Formula & Space group & Functional & Result \\
\hline
Zr₃Al₉InFe₅Se₃ & P3m1 & ML-DFT (r2SCAN) & cohesive energy 4.49 eV/atom \\
(PH4)2MnF6 & P63mc & ML-r2SCAN+U+rVV10 & energy difference from the first conduction band to the next with the same spin 0.00 eV \\
Pm3̄m LaPd₃(110) on Fm3̄m DyH₂(111) & - & ML-r2SCAN+rVV10 & contact potential difference (CPD) 1.22 eV \\
CaSbF7 & P-1 & ML-DFT (r2SCAN) & wavenumber of the most intense infrared band 584 cm⁻¹ \\